Surrogate-model predictions

Formula	Functional	Remark	Separation work [J m⁻²]
hexagonal Mg(0001)/cubic GaSb(110) interface	surrogate r2SCAN+rVV10	this method failed a lab check: work of separation	0.95
NaCl-type InTe(100)/cubic PbTiO₃(100) interface	surrogate r2SCAN+rVV10	this method failed a lab check: work of separation	0.56
cubic YB₆(110)/face-centered cubic Au(111) interface	surrogate r2SCAN+rVV10	-	2.13
monoclinic TaTe₂(201̄)/Fe2P-type Pd₂Si(101̄0) interface	surrogate r2SCAN+rVV10	-	1.27